Estimates from a network trained on simulations for known or invented materials (not simulated directly).

Pt₃Sn/AlGaAs₂(001) interface by ML-r²SCAN → interfacial energy 0.1 J/m2
LaRu2 on α-Ga2O3(11-20) by ML-r²SCAN → interfacial energy -3.5 J/m2
Ni₂P/InAs(100) interface by ML-r²SCAN → interfacial energy 0.9 J/m2
PdCoO₂/CdTe(110) interface by ML-r²SCAN → interfacial energy -1.0 J/m2
Be₅Au/GaAs(100) interface by ML-r²SCAN → interfacial energy 1.0 J/m2
Ir/N-terminated diamond(100) interface by ML-r²SCAN → interfacial energy 4.7 J/m2
NbN/c-BN(110) interface by ML-r²SCAN → interfacial energy 2.7 J/m2
MnSb/4H-SiC(0001) interface by ML-r²SCAN → interfacial energy 2.6 J/m2
VSn2 on AlAs(110) by ML-r²SCAN → interfacial energy 1.0 J/m2
YB2 on AlAs(110) by ML-r²SCAN → interfacial energy 0.7 J/m2
TaMoN/β-Ga₂O₃(001) interface by ML-r²SCAN → interfacial energy -1.2 J/m2
PdCu on InAs(110) by ML-r²SCAN → interfacial energy 0.2 J/m2